Approximate values from a learned model for materials that may not exist

## interface of In0.625Ga0.375As0.4375P0.5625 with ZnS0.1875Te0.8125, coherently strained to (001)-oriented In0.75Al0.25As
ML-HSE06 with spin–orbit coupling results
remark: this method failed a lab check
valence-band edge of In0.625Ga0.375As0.4375P0.5625 above that of ZnS0.1875Te0.8125: 0.06 eV

## (La,Sn)O_x-inserted amorphous SiO2/HfO2 (inserted cations: 50% La, 50% Sn)
ML-r2SCAN results
remark: a learned potential made the glass; this method failed a lab check; the HfO2 is largely crystalline
V_t shift: -0.366 V

## Na2Pd3S4 (space group Fmmm), V_S[0] center, S-rich chemical potentials
ML-r2SCAN results
ΔE_f: 2.04 eV

## Im-3m Nb(110) on R-3m Bi2Te2Se(0001)
ML-r²SCAN+rVV10 with HSE06 band edges results
remark: this method failed a lab check
Schottky barrier height for electrons: -0.68 eV

## Sr2Rh12Hg7 (space group P-6)
ML-r2SCAN results
predicted E_g: 0.00 eV

## interface of β-Al1.5Ga0.5O3 with β-Al1.25Ga0.75O3, coherently strained to (001)-oriented β-Sc2S3
an ML model of a dielectric-dependent hybrid with spin–orbit coupling results
remark: this method failed a lab check
conduction-band edge of β-Al1.25Ga0.75O3 above that of β-Al1.5Ga0.5O3: -0.14 eV

## tin (space group I4_1/amd), dilute limit of Si doping
ML-r2SCAN results
solution energy relative to the elemental solute: 0.95 eV

## a-In2O3–Ga2O3–P2O5 (50 mol% In2O3, 38 mol% Ga2O3, 12 mol% P2O5)
ML-r²SCAN+rVV10 results
remark: a learned potential made the glass
mass density: 5.72 g/cm³